NaSrCoF₆ (P2₁2₁2₁) was studied in ML-r²SCAN+U (remark: without LO-TO splitting), where its highest zone-center phonon frequency equals 568 cm-1.
Within ML-r2SCAN meta-GGA, Zr(SbO₄)F (C2/c) (remark: without LO-TO splitting) is found to have a highest zone-center phonon frequency of 863 cm-1.
LiSrFeF6 (P21/c) was studied in ML-r²SCAN+U (remark: without LO-TO splitting), where its highest zone-center phonon frequency equals 584 cm-1.
Ca₃Se₂S₄N₂ (Immm) was studied in ML-r²SCAN+rVV10 (remark: without LO-TO splitting), where its highest zone-center phonon frequency equals 1564 cm-1.
C₄H₁₂N₂O₁₀P₂V₂ (P2₁/c) was studied in ML-r²SCAN+U (remark: without LO-TO splitting), where its highest zone-center phonon frequency equals 3349 cm-1.
SrCa₂CdO₄ (Cmmm) was studied in ML-HSEsol (remark: without LO-TO splitting), where its highest zone-center phonon frequency equals 493 cm-1.
Tl₂PbSe₃ (P1̄) was studied in ML-r²SCAN+rVV10 (remark: without LO-TO splitting), where its highest zone-center phonon frequency equals 172 cm-1.
TiRuO₄·5H₂O (P1̄) was studied in ML-r²SCAN+U+rVV10 (remark: without LO-TO splitting), where its highest zone-center phonon frequency equals 3601 cm-1.
Within ML-r2SCAN meta-GGA, Mg₁₄CaZnO₁₆ (P4/mmm) (remark: without LO-TO splitting) is found to have a highest zone-center phonon frequency of 645 cm-1.
Na₃GaO₃ (C2/m) was studied in ML-HSE06 hybrid DFT (remark: without LO-TO splitting), where its highest zone-center phonon frequency equals 693 cm-1.
Within ML-r²SCAN+rVV10, MoOS (P6̄m2) (remark: without LO-TO splitting) is found to have a highest zone-center phonon frequency of 638 cm-1.
Within ML-r2SCAN meta-GGA, SrCu2Se2 (Pnma) (remark: without LO-TO splitting) is found to have a highest zone-center phonon frequency of 204 cm-1.